Calculated results with some random noise added

Crystal & Symmetry & System & Theory & Remark & Result \\
\hline
Ni & - & interstitially diffusing O, fcc & approximate r2SCAN & - & migration barrier (in all three dimensions) 1.23 eV \\
polar orthorhombic HfO2 & - & Si substituting for Hf directly beside substitutional Y on the Hf site & approximate HSE06 & - & ε(0/-1) − E_V 0.69 eV \\
AlN & - & mobile interstitial S [-2], wurtzite & approximate HSE06 & r2SCAN's barrier changed by +0.35 eV from the smaller supercell to the larger, so it may not be converged in the cell's size & diffusion barrier (within the (0 0 1) plane) 1.33 eV \\
rutile SnO2 & P42/mnm & N_O-V_O complex & approximate HSE06 & - & binding energy, neutral complex from neutral partners 0.82 eV \\
Si3N4 & P63/m & 0 state of interstitial Ag atoms, β-phase, unpaired electrons: 1 & approximate r2SCAN & - & diffusion barrier (along [0 0 1]) 0.15 eV \\
rock-salt MgO & - & Ti_Mg-H_i pair & approximate HSE06 & - & E_B (neutral) 2.51 eV \\
alpha-Al2O3 & - & Ca on Al's site & approximate HSE06 & - & +2/+1 level relative to the VBM 0.44 eV \\
YOF & R-3m & vacancy-mediated Zr_Y (V_Y partner), q = -2, rhombohedral & approximate r2SCAN & In r2SCAN the search met a form with two or more host atoms on other elements' sites, 3.0 eV under the path's top & migration barrier (within the (0 0 1) plane) 3.5 eV \\
monoclinic ZrO2 & P21/c & Cl_O-Nb_Zr pair & approximate HSE06 & - & -1/-2 thermodynamic level (from VBM) 5.34 eV \\
wurtzite GaN & P63mc & nearest-neighbour configuration of the Cd-on-Ga substitution and Be substituting for Ga & approximate HSE06 & the host may rearrange around Be_Ga–Cd_Ga(+1) & ε(+1/-1) above the valence band maximum 0.21 eV \\
rhombohedral LiTaO3 & - & Pt_int carrying total charge +2 & approximate HSE06 & - & rate-limiting migration barrier (in all three dimensions) 1.8 eV \\
cubic InP & F-43m & substitutional Zn on the In site and Zn at a site normally held by In side by side & approximate HSE06 & the host may rearrange around Zn_In–Zn_In(0) & depth of the 0/-2 level below the CBM 1.01 eV \\
c-In2O3 & - & Sn in place of one In atom beside Mg on the In site & approximate HSE06 & - & neutral complex dissociation energy 2.34 eV \\
zinc-blende SiGe & - & complex of a V_Si vacancy and a vacant silicon site, an ordered alloy & approximate HSE06 & v_Si–v_Si(-2) can rearrange into a lower defect; v_Si–v_Si can rearrange into a lower defect & binding energy (positive if they attract) (v_Si(-1) + v_Si(-1) → v_Si–v_Si(-2)) 0.56 eV \\
zinc-blende GaP & F-43m & 1NN complex of the Zn-on-Ga substitution with Zn occupying one Ga site & approximate HSE06 & - & 0/-1 charge-state transition energy above the VBM 0.13 eV \\
germanium & - & interstitial As atom with charge 0, unpaired electrons: 1 & approximate HSE06 & - & migration energy (in all three dimensions) 0.48 eV \\
4H-SiC & P63mc & single Si vacancy immediately neighbouring substitutional O on the C site & approximate HSE06 & v_Si can rearrange into a lower defect & binding energy for E_F pinned at mid-gap 3.98 eV \\
h-BN & P63/mmc & nearest-neighbor pair of C in place of one N atom and C in place of one N atom & approximate HSE06 & - & binding energy of the -2 complex -1.06 eV \\
β-Ga2O3 & - & N on O's site & approximate HSE06 & - & 0/-1 level, VBM-referenced 2.61 eV \\
ZnTe & F-43m & Sc hopping via vacancies, zinc-blende, on Zn's site, paired with a vacancy of Zn, charge -1 & approximate HSE06 & - & migration barrier (in all three dimensions) 1.51 eV \\
rutile (TiO2) & - & single Al atom replacing Ti paired with F at a site normally held by O at nearest-neighbour distance & approximate HSE06 & sensitive to the host's soft mode & ε(+1/0) above the valence band maximum 0.67 eV \\
CuAu-I ordered InGaAs2 & P-4m2 & Be on the Ga site paired with substitutional Si on the Ga sublattice, an ordered alloy & approximate HSE06 & Be_Ga–Si_Ga(0) can rearrange into a lower defect & binding energy (positive if they attract) (Be_Ga(-1) + Si_Ga(+1) → Be_Ga–Si_Ga(0)) 0.18 eV \\
HfSiO4 & I41/amd & fluorine in place of one oxygen atom paired with substitutional nitrogen on the oxygen sublattice & approximate HSE06 & - & energy lowering upon pairing, F_O(+1) + N_O(+2) → F_O–N_O(+3) -0.87 eV \\
c-Si & - & nearest-neighbour configuration of a vacancy on the Si sublattice and the Ga_Si substitutional defect & approximate HSE06 & - & thermodynamic +1/0 level above the valence band 0.65 eV \\
zinc-blende GaAs & F-43m & C_As-Se_As pair & approximate HSE06 & - & fixed-charge binding energy (q = 0) 0.66 eV \\
Cu2O & Pn-3m & 0 state of diffusing Ni interstitials, cuprite & approximate r2SCAN & At the highest saddle the closed shell isn't the lowest electronic state & migration enthalpy (in all three dimensions) 0.29 eV \\
wurtzite BeO & - & B on Be's site next to F on O's site & approximate HSE06 & B_Be–F_O can rearrange into a lower defect & transition level above valence band (0/-1) 7.65 eV \\
α-quartz GeO2 & P3121 & P substituting for Ge paired with a Ge vacancy & approximate HSE06 & P_Ge–v_Ge(-3) may not be converged; P_Ge–v_Ge can rearrange into a lower defect & charge transition level (-1/-3) below the conduction band minimum 1.51 eV \\
TiN & Fm-3m & boron migration by the interstitial mechanism, rock-salt & approximate r2SCAN & - & hopping barrier for long-range diffusion (in all three dimensions) 0.88 eV \\
α-quartz SiO2 & - & C on O's site next to Zr on Si's site & approximate HSE06 & C_O–Zr_Si(+3) has rearranged away from the named sites; C_O–Zr_Si(+3) may not be converged; C_O–Zr_Si(+2) may not be converged & ε(+3/+2) − E_V 0.66 eV \\
ZnSe & F-43m & +3 state of B_int, zinc-blende & approximate r2SCAN & - & migration barrier (in all three dimensions) 1.28 eV \\
Hf0.5Zr0.5O2 in hafnia's polar orthorhombic form, with Hf and Zr in alternate (001) planes & - & Al on Hf's site next to Al on Zr's site & approximate HSE06 & the host may rearrange around Al_Hf–Al_Zr(0) & energy lowering upon pairing, Al_Hf(0) + Al_Zr(0) → Al_Hf–Al_Zr(0) 1.32 eV \\